None of the values below was calculated or measured; each is a machine-learned estimate of what the named method would yield. Some random noise has been added.

Note that the estimated HSE06 hybrid DFT E$_b$ (neutral defects, energy cost of separating the pair) for the Ag–Pd complex ($\mathrm{Ag_{i}}$–$\mathrm{Pd_{Ge}}$) in zinc-blende SiGe (ordered alloy) is 1.6 eV.
We consider Y on Ge's site next to interstitial Ag in zinc-blende SiGe (F-43m, an ordered alloy), for which the estimated HSE06 hybrid DFT pair binding energy (positive means attraction) for neutral defects is 2.9 eV.
Modelling Br_Si-Oᵢ in diamond cubic Si (Fd3̄m, No. 227) with estimated HSE06 hybrid DFT, one finds that the E_bind (neutral defects, isolated defects minus complex) is about 1.72 eV.
For the E_bind for neutral defects (energy released on pairing) of Re on Si's site next to Sc on Si's site in zinc-blende SiGe (F-43m, an ordered alloy), estimated HSE06 hybrid DFT yields 0.5 eV.
If you need the interstitial trapping energy (energy before capture minus energy after, neutral charge states throughout) for the ZnV complex in Si-I after capturing the Pt_i defect, estimated HSE06 hybrid DFT gives 4.43 eV.
The value we adopt for the estimated HSE06 hybrid DFT trapping energy (energy released when the neutral cluster binds one more neutral interstitial) of the Cu interstitial held at a dopant-vacancy complex of composition Sb3V in diamond-cubic germanium is 2.55 eV.
Applied to a cluster of one Be and one Se substituted next to a vacancy in α-Ge, estimated HSE06 hybrid DFT gives the total complex binding energy (summed formation energies of the neutral constituents minus that of the neutral cluster) as 3.5 eV.
At the estimated HSE06 hybrid DFT level, the binding energy Eb for neutral defects (positive means attraction) for substitutional hydrogen complexed with an interstitial carbon atom in Ge is about 3.26 eV.
Modelling a Li atom occupying a Ge lattice site complexed with a Nb atom occupying a Si lattice site in zinc blende Si0.5Ge0.5 (F-43m, #216, chemically ordered alloy) with estimated HSE06 hybrid DFT, one finds that the binding energy E_b for neutral pair from neutral constituents (> 0 is attractive) is 3.4 eV.
Our estimated HSE06 hybrid DFT estimate of the complex binding energy for neutral defects (isolated defects minus complex) for Cd on Ge's site next to Sn on Ge's site in zinc-blende SiGe (F-43m, an ordered alloy) is about 0.1 eV.
In this work, the binding energy (positive if they attract) (between neutral defects) for interstitial boron paired with interstitial fluorine in diamond-cubic Ge (Fd-3m) at the estimated HSE06 hybrid DFT level is 1.9 eV.
If you need the pair binding energy (neutral pair from neutral constituents, isolated defects minus complex) for a V$_{\mathrm{Si}}$-Hf$_{\mathrm{i}}$ pair in zinc-blende SiGe (an ordered alloy), estimated HSE06 hybrid DFT gives about 2.8 eV.
Note on a substitutional bromine dopant next to an interstitial chlorine atom in diamond cubic Si (Fd-3m): binding energy E_b (positive means attraction) for neutral defects with estimated HSE06 hybrid DFT is about 2.4 eV.
Our estimated HSE06 hybrid DFT estimate of the binding energy (positive if they attract) (between neutral defects) for interstitial Mn next to interstitial Pt in diamond-cubic Ge (Fd-3m) is about 1.07 eV.
If you need the incremental binding energy (separate cluster and interstitial minus the combined complex, all neutral) for a vacancy with four Bi on neighbouring lattice sites in diamond-cubic Ge after capturing Zn at an interstitial site, estimated HSE06 hybrid DFT gives 1.3 eV.
